Values estimated by a neural network for known or invented materials:

| compound | space group | method | incompressibility [GPa] |
|---|---|---|---|
| WRu8TcNb5Ta5 | #82 | ML-r2SCAN | 261 |
| ThZr4N5 | I4/m | ML-r2SCAN | 243 |
| Ca7BeMo8O32 (calcium beryllium molybdenum oxide) | #1 | ML-r2SCAN | 79 |
| PdZrGe (palladium zirconium germanide) | #189 | ML-r2SCAN | 158 |
| intermetallic Ti4Co5W | #221 | ML-r2SCAN | 183 |
| InLa4ON4 | #8 | ML-r2SCAN+rVV10 | 112 |
| BaCaInF7 | #4 | ML-r2SCAN | 60 |
| intermetallic TiNbNi2 | #123 | ML-r2SCAN | 186 |
| intermetallic ScZrGa2 | #38 | ML-r2SCAN | 102 |
| V2Ti5Si2B2C2 | #127 | ML-r2SCAN | 208 |
| BeLi2GeO4 | #82 | ML-r2SCAN+rVV10 | 113 |
| Hg4NaSbTe3 | #146 | ML-r2SCAN+rVV10 | 28.7 |
| scandium tungstate (Sc2W3O12) | #14 | ML-r2SCAN+U | 45.9 |
| Mo5S16 (molybdenum sulfide) | #1 | ML-r2SCAN+rVV10 | 31.9 |
| BiAg3CuSmS5 | #6 | ML-r2SCAN+rVV10 | 68 |
| AgCd2InS4 | P-1 | ML-r2SCAN+rVV10 | 58 |